Approximate values from a learned model (not first-principles results)

Calculations on interstitial Ag in Tl2HgSnSe3S in Cm with an ML model of the study of a defect (r2SCAN, against HSE06's band edges) (remark: further charges may be stable) yield a defect's formation energy in mid-gap, under the growth that favours it of 0.45 eV.
Calculations on the (103) Al₂Ga₂AuCu surface in P4mm with ML-r²SCAN yield a work function of 4.47 eV.
Calculations on the C_Se defect in Rb₃GePSe₇ in P1̄ with ML-r2SCAN+rVV10 with HSE06 band edges (remark: further charges may be stable) yield a transition level above valence band (0/-1) of 1.57 eV.
Calculations on the ZnO(0001)/V₃Sb interface with ML-r2SCAN with HSE06 band edges (remark: this method failed a lab check) yield an electron barrier of -0.76 eV.
With ML-r2SCAN+rVV10, we obtain for Zr₂₅Na₁₈.₁O₅₂.₃N₄.₅ glass (remark: a learned potential made the glass) a formation energy of -3.02 eV/atom.
With ML-r2SCAN+rVV10, we obtain for Cu₃Au(111)/Ti₂N(110) (remark: this method failed a lab check) a work of separation of 3.07 J/m².
With ML-r²SCAN, we obtain for Zn₂Ni₂Ba in Cmcm a resistivity at 300 K of 29.8 μΩ cm.
Calculations on the Ge_As defect in Bi₂Ca₆AsP in P2₁/c with ML-HSE06 (remark: further charges may be stable) yield a transition level above valence band (0/-1) of 0.59 eV.
Calculations on a Zr₃AlN(001) (Cmcm) contact on TaON(100) (P2₁/c) with ML-r2SCAN+rVV10 with HSE06 band edges (remark: this method failed a lab check) yield an electron barrier of 0.31 eV.
With ML-r2SCANh, we obtain for LiLa2CuO2Se2 in P-4m2 a formation energy of -2.52 eV/atom.
With ML-r2SCAN+rVV10 with HSE06 band edges, we obtain for an Ag(100) (Fm3̄m) contact on CuAlSe₂(110) (I4̄2d) (remark: this method failed a lab check) an electron barrier of 1.17 eV.
Calculations on germanium-antimony-tellurium-sulfur glass (19 at.% Ge, 21 at.% Sb, 12 at.% Te and 48 at.% S) with ML-r2SCAN with HSE06's shift (remark: a learned potential made the glass; this method failed a lab check) yield a predicted Tauc gap of 1.39 eV.
Calculations on the Sm₂O₃/Ga₂AsSb interface with ML-r2SCAN with hybrid band edges (remark: a learned potential made the glass; this method failed a lab check; 4f levels left out) yield an electron barrier of 2.05 eV.
Calculations on ZnIr₃Sc₂ in P3̄m1 with ML-r²SCAN yield a plasma frequency of 5.56 eV.
Calculations on NaSr3SmO6 in R-3c with ML-r2SCAN+U yield a hole mass of 4.3 m_e.
With ML-r2SCAN+rVV10 with HSE06 band edges, we obtain for a RbNdO₂(101̄4) (R3̄m)/GeO₂(011̄1) (P3₁21) junction, fit 2 (remark: 4f levels left out) a valence offset (film less substrate) of 2.44 eV.